Machine-learning estimates, not calculations

crystal  system  theory  binding energy (positive if they attract) (Mg_Ga(-1) + Na_Ga(-2) → Mg_Ga–Na_Ga(-3)) [eV]
β-Ga2O3  Mg_Ga-Na_Ga pair  ML-HSE06  -0.87